Surrogate-model predictions

compound  theory  remark  work of separation (WoS) [J/m^2]
I4/mmm In(110) on top of Fm-3m LaTe(100)  estimated r²SCAN+rVV10  -  1.26
Pm-3m CsCl(100) on Fm-3m MgO(100)  estimated r²SCAN+rVV10  -  0.33
I4_1/amd Mo2N(100) on top of R-3m KErTe2(0001)  estimated r²SCAN+rVV10  this method failed a lab check: work of separation  0.4
Fddd TiSi2(010) on Pnma SnSe(100)  estimated r²SCAN+rVV10  this method failed a lab check: work of separation  0.82